Surrogate-model predictions

Calculations on an As_C substitution paired with Sb in place of one C atom in diamond with ML-predicted HSE06 yield a pair binding energy at total charge +2 of -3.7 eV. With ML-HSE06, we obtain for a complex of an extra, interstitial cobalt atom and a gallium interstitial in β-Ga2O3 a binding energy, neutral complex from neutral partners of 0.18 eV. With ML-estimated HSE06, we obtain for F on C's site next to Re on C's site in 4H-SiC (remark: shallow levels aren't counted) a position of the -1/-2 level above the VBM of 3.12 eV. With ML-estimated HSE06, we obtain for a Cu_i interstitial beside Mg on the B site in BN (F-43m) a binding energy (positive if they attract) (between neutral defects) of 5.73 eV. With ML-estimated HSE06, we obtain for a nearest-neighbor pair of a Sc_Al substitution and Cl in place of one N atom in wurtzite AlN (P63mc) a complex binding energy with E_F at the valence band's top of 0.23 eV. Calculations on the nearest-neighbour configuration of a single Ti atom replacing Zn and Cl substituting for Te in ZnTe (F-43m) with ML-estimated HSE06 yield a binding energy with pair and constituents neutral of 1.05 eV. With ML-estimated r2SCAN, we obtain for interstitially diffusing Ta with charge +2 in Si (Fd-3m) (diamond-cubic) an activation energy for migration of 2.35 eV. With estimated HSE, we obtain for substitutional zirconium on the aluminum site neighboring vanadium at an interstitial site in theta-aluminum oxide (remark: shallow levels aren't counted) a transition level above valence band (0/-1) of 5.81 eV. With ML-predicted HSE06, we obtain for the Te_O-Na_i complex in HfSiO4 (I41/amd) (remark: shallow levels aren't counted) a ε(+1/-1) above the valence band maximum of 5.85 eV. Calculations on Li at a site normally held by Y paired with Se occupying one O site at nearest-neighbour distance in bixbyite Y2O3 with ML-predicted HSE06 yield a binding energy (positive if they attract) (Li_Y(-2) + Se_O(0) → Li_Y–Se_O(-2)) of 1.05 eV. With surrogate HSE06, we obtain for As_int with charge +1 in WS2 (bulk 2H) a migration barrier of 0.91 eV. Calculations on a complex of one Co atom in an interstitial position and the O interstitial at nearest-neighbour separation in zinc-blende SiGe (F-43m) (an ordered alloy) with estimated HSE06 yield a complex binding energy with E_F at the conduction band's bottom of 0.37 eV. With ML-HSE06, we obtain for the Si_O substitutional defect adjacent to the P_Hf substitutional defect in HfO2 (Pca21) a fixed-charge binding energy for P_Hf(-3) + Si_O(-2) → P_Hf–Si_O(-5) of 0.55 eV. Calculations on the 1NN complex of the Li-on-Mg substitution with S substituting for O in rock-salt MgO with surrogate HSE06 yield an energy gain upon Li_Mg(-1) + S_O(0) → Li_Mg–S_O(-1) of 0.37 eV. With estimated r2SCAN, we obtain for the +2 state of Ag on interstitial sites in Cu2O (Pn-3m) (cuprite) a rate-limiting migration barrier of 0.54 eV. With ML-predicted HSE06, we obtain for a nearest-neighbor pair of S in place of one O atom and a Cl_O substitution in bixbyite In2O3 (Ia-3) a binding energy (attraction positive) for Cl_O(+1) + S_O(0) → Cl_O–S_O(+1) of 0.1 eV. With surrogate HSE06, we obtain for a Ca_In substitution next to a Ge_In substitution in zinc-blende InP a binding energy for all-neutral constituents of 1.72 eV. With ML-HSE06, we obtain for Al substituting for Ti and one Ag atom in place of a host Ti atom side by side in anatase TiO2 (remark: shallow levels aren't counted) a +1/0 thermodynamic level (from VBM) of 0.76 eV. Calculations on the As_O-Fe_i complex in monoclinic ZrO2 with estimated HSE06 yield a pair binding energy for a Fermi level at the conduction band's bottom of 0.38 eV. Calculations on substitutional Ga on the O site immediately neighbouring In substituting for Zn in wurtzite ZnO with ML-predicted HSE06 yield a binding energy (positive if they attract) (between neutral defects) of 2.37 eV. With estimated HSE06, we obtain for B on Ga moving with a neighbouring V_Ga [-3] in zinc-blende GaP an activation energy for migration of 2.4 eV. Calculations on B_Ta–V_Ta pair in Ta (bcc) with ML-estimated r2SCAN yield an activation energy for migration of 1.32 eV. Calculations on N substituting for As in the first coordination shell of the Si-on-Al substitution in zinc-blende AlAs with surrogate HSE06 (remark: shallow levels aren't counted) yield a location of ε(+1/-1) above the valence band edge of 1.78 eV. Calculations on a nearest-neighbor pair of a Na atom at an interstitial site and a Nb atom occupying a Si site in α-quartz SiO2 (P3221) with ML-predicted HSE06 yield a binding energy (positive if they attract) (Nb_Si(-1) + Na_i(+1) → Nb_Si–Na_i(0)) of 1.67 eV. With ML-estimated r2SCAN, we obtain for interstitial Zr atoms [0] in WSe2 (P63/mmc) (bulk 2H) a migration energy of 1.64 eV. Calculations on a complex of a Mn_In substitution and a Sr_Ga substitution in InGaZnO4 (P2/m) (an ordered alloy) with surrogate HSE06 yield a complex binding energy, Mn_In(0) + Sr_Ga(-1) → Mn_In–Sr_Ga(-1) of 0.12 eV. Calculations on mobile interstitial Ni in charge state +1 in Y3Al5O12 (garnet) with ML-predicted r2SCAN yield a migration energy of 0.5 eV. With ML-HSE06, we obtain for cadmium at a hafnium site next to a Cd_Zr substitution in HfZrO4 (Pc) (an ordered alloy) an energy released by the reaction Cd_Hf(-1) + Cd_Zr(-1) → Cd_Hf–Cd_Zr(-2) of 0.59 eV. Calculations on Ru migration by the vacancy mechanism in TiC (Fm-3m) (rock-salt, on C's site, paired with a vacancy of C) with ML-r2SCAN yield an activation energy for migration of 4.55 eV. Calculations on the P_Ca-V_Ca complex in cubic CaF2 with estimated HSE06 (remark: shallow levels aren't counted) yield a ε(-1/-3) measured down from the conduction band edge of 2.44 eV. Calculations on a complex of molybdenum at a lanthanum site and zirconium substituting for lanthanum in rhombohedral LaAlO3 with estimated HSE06 yield an energy gain upon Mo_La(-1) + Zr_La(+1) → Mo_La–Zr_La(0) of 0.42 eV. Calculations on the nearest-neighbour configuration of one O atom in an interstitial position and the Cl interstitial in hexagonal La2O3 with surrogate HSE06 (remark: shallow levels aren't counted) yield a thermodynamic -1/-3 level above the valence band of 2.91 eV.